ML estimates for known or invented materials:

Formula & Space group & System & Theory & Remark & Transition level ε(0/−1) measured from the VBM [eV] \\
\hline
La2YGa3O9 & P3c1 & N on O's site & ML-r2SCAN with HSE06 band edges & further charges may be stable & 1.89 \\
BaMg$_{2}$P$_{2}$ & P-3m1 & K replacing Ba & ML-DD-RSH-CAM & further charges may be stable & 0.07 \\
BaMg$_{3}$O$_{4}$ & P2$_{1}$/m & antisite Ba on the Mg sublattice & ML-r2SCAN with HSE06 band edges & further charges may be stable & 4.59 \\
Ba8Pb2Se3S7 & R-3m & Se on S's site & ML-HSE06 hybrid DFT & further charges may be stable & 2.70 \\
GdAlO$_{3}$ & Imma & Gd self-interstitial & ML-DD-RSH-CAM & further charges may be stable & 6.25 \\
RaLu2F8 & C2/m & Ti on Ra's site & ML-r2SCAN with HSE06 band edges & further charges may be stable & 7.59 \\
NaAsF6 & R-3 & S on F's site & ML-DD-RSH-CAM & further charges may be stable & 9.03 \\
BaH2SnS4 & P3121 & H on Sn's site & ML-r2SCAN with HSE06 band edges & further charges may be stable & 1.73 \\
InAl$_{3}$As$_{4}$ & P-43m & vanadium replacing In & ML-r2SCAN with HSE06 band edges & further charges may be stable & 1.72 \\
Pr$_{5}$Si$_{2}$O$_{8}$(SeO$_{3}$)$_{3}$F & P-1 & N replacing O & ML-r2SCAN with HSE06 band edges & further charges may be stable; 4f levels left out & 1.99 \\
NbON & C2/m & W on Nb's site & ML-HSE06 hybrid DFT & further charges may be stable & 2.97 \\
K$_{3}$Cu$_{5}$Te$_{4}$ & P-3m1 & Cu monovacancy & ML-HSE06 hybrid DFT & further charges may be stable & 0.08 \\